Machine-learning estimates, not calculations

According to ML-estimated HSE06, a single W atom replacing Si immediately neighbouring a single Si vacancy in orthorhombic Si2N2O has a pair binding energy (W_Si(+2) + v_Si(0) → W_Si–v_Si(+2)) of 0.96 eV. According to ML-predicted HSE06, Al occupying one B site next to one S atom in place of a host N atom in hexagonal BN has a binding energy (Fermi level at the conduction band's bottom) of 2.13 eV. At the surrogate HSE06 level, interstitial F next to interstitial Mn in zinc-blende SiGe [F-43m] (an ordered alloy) shows a neutral complex dissociation energy of 1.57 eV. At the ML-HSE06 level, a nearest-neighbor pair of a Cu interstitial and Na in place of one Mg atom in MgO [Fm-3m] shows an association energy for Na_Mg(-1) + Cu_i(+3) → Na_Mg–Cu_i(+2) of 1.5 eV.